Surrogate-model predictions

With ML-r²SCAN+rVV10, we obtain for CsNbS2 (cesium niobium sulfide) in P6_3/mmc a bulk modulus B of 77 GPa.

Calculations on the Ti-Mn-In compound TiMnIn in P-62m with ML-DFT (r2SCAN) yield a bulk modulus B of 84 GPa.

With ML-DFT (r2SCAN), we obtain for the Ca-Al-Ga-Ni compound Ca12Al3Ga7Ni7 in P4/mmm a bulk modulus B of 49.3 GPa.

Calculations on C7H7AgO4 in P21/c with ML-r²SCAN+rVV10 yield a bulk modulus B of 22.8 GPa.